Estimates, from a fitted model

# ML-estimated volume per atom [Å³]; ML-estimated enthalpy of formation [eV/atom]
KUAgS3 = 24.7, -1.4
PuP2H4GeO7 = 11.61, -2.0
GdU4S5O4 = 17.88, -2.8
monoclinic Li4UC3O11 (C2/c) = 11.43, -2.2
Li2UW2Se10 = 25.1, -0.72
CsTlUS3 = 30.4, -1.5
Sr2UZnO6 = 13.83, -3.1
AgNpB5O12F = 12.04, -2.5
ThSc4Rh4 = 19.08, -0.9
Ag2Pd3S6U = 19.46, -0.67
NpN0.9604Mo0.0196 = 14.71, -1.5
Al2RbPa3H4NiO14 = 11.55, -2.8
LaUCo10Si4B = 12.74, -0.47
Th3Ga4Ir7 = 17.72, -0.8
NaNpBr2O8 = 15.52, -1.0
TlU2Se5.7S0.3 = 26.6, -1.1
AlNp2Si2 = 20.1, -0.49
Pa3Ga3I = 23.9, -0.58
U2Ag2GeO8F2 = 14.43, -2.5
H2U2W2O13 = 14.83, -2.4
PuNa2O2Cl4 = 22.7, -2.2
RbPuZr2Pd7 = 18.33, -0.67
Li6U7W5O39 = 14.43, -2.8
CsUFeP2O10 = 15.30, -2.7
Cs2PaAsCl5 = 33.8, -2.0
NaNpAgS3 = 22.3, -1.3